Estimates from a network trained on simulations for materials that may not exist (not calculations):

Formula  Theory  Remark  Result
(Ga0.44Sc0.37In0.19)2O3 glass  ML-DFT-HSE06  a learned potential made the glass  predicted E_gap (incl. tail states) 4.25 eV
Si-Ti-Ta-O glass (cation ratio Si:Ti:Ta = 44:34:22)  ML-DFT-HSE06  a learned potential made the glass  predicted E_gap (incl. tail states) 4.55 eV
amorphous Ge55Al26Y19 oxide  ML-DFT-r2SCAN  a learned potential made the glass  predicted E_gap (incl. tail states) 3.82 eV
Si-Al-Sr-O glass (cation ratio Si:Al:Sr = 60:22:18)  ML-DFT-HSE06  a learned potential made the glass  predicted E_gap (incl. tail states) 5.56 eV
silicon-antimony-tellurium-selenium glass (24 at.% Si, 9 at.% Sb, 52 at.% Te and 15 at.% Se)  ML-r2SCAN+D3  a learned potential made the glass  predicted bandgap energy with band tails omitted 1.41 eV
gallium-germanium-silicon glass (53 at.% Ga, 38 at.% Ge and 9 at.% Si)  ML-DFT-HSE06  a learned potential made the glass  predicted bandgap energy with band tails omitted 1.79 eV
arsenic-antimony-tellurium-selenium glass (46 at.% As, 25 at.% Sb, 14 at.% Te and 15 at.% Se)  ML-r2SCAN+D3  a learned potential made the glass  predicted bandgap energy with band tails omitted 1.12 eV
Ti20.3Si11.8Ta1.7O61.5N4.6 glass  ML-DFT-r2SCAN  a learned potential made the glass  predicted E_gap (incl. tail states) 2.56 eV
amorphous As19Sb15Se66  ML-DFT-HSE06  a learned potential made the glass  predicted bandgap energy with band tails omitted 1.86 eV
Al36.9Sc2.9Ta1.7O48N10.5 glass  ML-DFT-r2SCAN  a learned potential made the glass  predicted E_gap (incl. tail states) 3.32 eV
Si-Ti-Al-O glass (cation ratio Si:Ti:Al = 53:34:13)  ML-DFT-HSE06  a learned potential made the glass  predicted E_gap (incl. tail states) 4.49 eV
amorphous Si77Mg23 oxide  ML-DFT-HSE06  a learned potential made the glass  predicted E_gap (incl. tail states) 5.62 eV